Surrogate-model predictions

monoclinic HfO2, +3 state of Ti_i; ML-estimated r2SCAN; migration barrier: 2.61 eV